1. ZnO(10-10) (P63mc)/TiO2(100) (P42/mnm) junction: ML-r2SCAN+rVV10 with HSE06 band edges valence band offset (ZnO relative to TiO2) 0.54 eV
2. LiCl(100) (Fm-3m)/HfGeTe4(010) (Cmc21) junction: ML-r2SCAN+rVV10 with HSE06 band edges valence band offset (LiCl relative to HfGeTe4) -3.18 eV
3. Cs2GeF6(110) (Fm-3m)/Cu2SiS3(010) (Cc) junction: ML-r2SCAN+rVV10 with HSE06 band edges valence band offset (Cs2GeF6 relative to Cu2SiS3) -5.26 eV
4. La2O3(01-11) (P-3m1)/CuGaSe2(110) (I-42d) junction: ML-r2SCAN+rVV10 with HSE06 band edges valence band offset (La2O3 relative to CuGaSe2) -2.19 eV